Machine-learning estimates for known or invented materials (not calculations):

[ML-r2SCAN with HSE06 band edges] AuCu on O-terminated diamond(111) (remark: this method failed a lab check): electron barrier height = 3.82 eV